Estimates, from a fitted model

Columns: ML-estimated Youngs modulus [GPa]; ML-estimated formation enthalpy [eV atom⁻¹]; ML-estimated shear modulus μ [GPa]; ML-estimated bulk modulus [GPa]; ML-estimated characteristic Debye temperature [K]
La1.7Gd1.3NbO7: 169 -3.60 68 123 411
HfZrTaTiMoC5: 447 -0.81 180 261 612
Nb1.94Cr0.06SnC: 212 -0.49 80 180 360
P2S3: 27.0 -0.25 11 13.7 226
Fe4Ga13: 175 -0.21 71 97 408
MnO4: 23.3 -0.86 9 14.8 238
monoclinic Sc0.24Yb1.76Si2O7 (#12): 190 -3.49 68 152 501
Mn6B7Pt16: 175 -0.40 67 224 246
Mn0.696Y0.0773Fe0.1933Ga0.3333: 174 -0.24 69 108 404
Ce3Eu4Ti5O22: 202 -3.54 77 173 449
Nd0.96B0.04P3O9: 84 -2.84 34 67 429
SbNbNi: 157 -0.36 59 142 298
GaB2Mo5: 346 -0.33 130 264 480
PAgN2: 221 -0.23 80 183 511
Pr2S2O: 102 -2.96 39 91 294
GeBMo: 363 -0.32 150 214 575